These calculated values have been blurred a little, so none is exact.

[approximate r2SCAN (Ansatz, on VASP's structure, k points: 4)] The energy of segregation from the bulk for the As_Si defect at film site 3 of Si/a-Y₀.₃₃Si₀.₆₇ interface sample 4 (coordination environment: 3 Y, 3 Si) is about -1.57 eV.
Estimated energy of segregation from the bulk for sample 1 of the contact of amorphous Ti₀.₅₀(Si,Ge)0.50 on Si₀.₅Ge₀.₅ with Ge replaced by Ga at plane 4, site 4 (2 Ge and 2 Si neighbours) (approximate r2SCAN (VASP, unrelaxed, k points: 2)): about -0.35 eV.
Applied to In substituting for Si in plane 2 (site 1, 4 Si neighbors) at the a-Pt₀.₅₀Si₀.₅₀/Si interface, sample 1, approximate r2SCAN (VASP, relaxed, spin orbit: False) gives the energy of segregation from the bulk as about -0.4 eV.
If approximate r2SCAN (VASP, relaxed, spin orbit: False) is used for Sb in a void of the film (site 2, with 2 Ti and 7 Si as neighbours) at a contact of amorphous Ti0.50Si0.50 on Si, sample 10, the resulting energy of segregation from the bulk is -0.2 eV.
In approximate r2SCAN (VASP, unrelaxed, k points: 2, spin: False), the energy of segregation from the bulk associated with the As_Si defect at film site 2 of Si/a-Co₀.₅₀Si₀.₅₀ interface sample 1 (coordination environment: 4 Co, 2 Si) is about -0.15 eV.
Going by approximate HSE06 (VASP, unrelaxed, k points: 2), the energy of segregation from the bulk for sample 4 of the contact of amorphous Ti₀.₅₀(Si,Ge)0.50 on Si₀.₅Ge₀.₅ with Ge replaced by Ga at plane 4, site 3 (1 Ge and 3 Si neighbours) should be about -0.7 eV.
We consider the P_Si defect at film site 12 of Si/a-Ti₀.₃₃Si₀.₆₇ interface sample 1 (coordination environment: 4 Ti, 4 Si), for which the approximate r2SCAN (VASP, relaxed, k points: 4) energy of segregation from the bulk is -0.50 eV.
Density functional theory with approximate r2SCAN (VASP, unrelaxed) puts the energy of segregation from the bulk for Ga for Si in plane 4 (site 1, with 4 Si as neighbours) at a contact of amorphous Ti0.50Si0.50 on Si, sample 14 at about -0.61 eV.
Approximate HSE06 with spin–orbit coupling predicts the energy of segregation from the bulk for substitutional P on Si site 1 (2 Ge and 2 Si neighbors) in layer 3 of the a-Ti₀.₅₀(Si,Ge)0.50/Si₀.₅Ge₀.₅ interface (sample 1) to be about -0.5 eV.
In the approximate HSE06 with spin–orbit coupling description of B substituting for Si in plane 4 (site 1, 4 Si neighbors) at the a-Ti₀.₅₀Si₀.₅₀/Si interface, sample 23, the energy of segregation from the bulk is about -0.8 eV.
The energy of segregation from the bulk for sample 6 of the contact of amorphous Ti₀.₅₀(Si,Ge)0.50 on Si₀.₅Ge₀.₅ with Ge replaced by Sb at plane 4, site 3 (1 Ge and 3 Si neighbours), according to approximate r2SCAN (VASP, relaxed, k points: 4, spin orbit: False), is about -0.51 eV.
For a system consisting of sample 4 of the contact of amorphous Ti₀.₅₀(Si,Ge)0.50 on Si₀.₅Ge₀.₅ with Ge replaced by S at plane 5, site 3 (1 Ge and 3 Si neighbours), the approximate HSE06 with spin–orbit coupling energy of segregation from the bulk is -0.3 eV.
With approximate r2SCAN (VASP, relaxed, k points: 4, spin orbit: False), the energy of segregation from the bulk for Sb_Si at the a-Pt₀.₅₀Si₀.₅₀/Si contact (sample 2, plane 1, site 1, neighbours: 2 Pt, 2 Si) is about -1.18 eV.
